Estimates, from a fitted model

Cr0.2Si2F0.8 (P6222): ML-estimated Debye temperature Θ_D = 572 K
This thesis concerns ZrGe2Co2 (I4/mmm), which has an ML-estimated Debye temperature of 495 K.
Regarding Cr1.1858Co0.0242Te2, its ML-estimated Debye temperature is 203 K.
Y2Zn3Ca    ML-estimated Debye temperature θ_D    287 K
The room-temperature ML-estimated Debye characteristic temperature in NbSeSi (Ima2) is 386 kelvins.
Near room temperature, the ML-estimated Debye temperature θ_D of chlorine(V) fluoride is 172 K.
LaP2Rh2, ML-estimated Debye temperature: 370 K (RT)